BaSrCa2Cu4As4 [No. 164] | ML-HSE06 | clamped-ion polarisability: 41.9 Å³ per formula unit
Ba5Nb2O9(O2) [No. 15] | ML-HSE06 | clamped-ion polarisability: 35.3 Å³ per formula unit
GdVO3 [No. 15] | ML-r2SCAN+U and HSE06 | clamped-ion polarisability: 7.9 Å³ per formula unit
Cs2IrOH5 [No. 63] | ML-HSE06 | clamped-ion polarisability: 16.7 Å³ per formula unit
Na2MgBr4 [No. 55] | ML-r²SCAN | clamped-ion polarisability: 17.3 Å³ per formula unit
BaZnSb [No. 12] | ML-r2SCAN and r2SCAN+rVV10 | clamped-ion polarisability: 19.6 Å³ per formula unit
ZnSO3 [No. 11] | ML-HSE06 | clamped-ion polarisability: 5.85 Å³ per formula unit
CdGaSbSe [No. 160] | ML-HSE06 | clamped-ion polarisability: 20.1 Å³ per formula unit
Na3BeGaSi2O8 [No. 18] | ML-HSE06 | clamped-ion polarisability: 13.6 Å³ per formula unit
Na2NiVF7 [No. 74] | ML-HSE06 | clamped-ion polarisability: 9.1 Å³ per formula unit
CdZnO2 [R-3m] | ML-r²SCAN | clamped-ion polarisability: 6.37 Å³ per formula unit
Li4MgH12N6 [P3] | ML-r²SCAN | clamped-ion polarisability: 15.6 Å³ per formula unit